Neural-network predictions for known or invented materials

PdVF6 (P-1)
functional: ML-HSE
refraction index: 1.7

La3YO6 (Cm, No. 8)
functional: ML-r²SCAN
refraction index: 2.0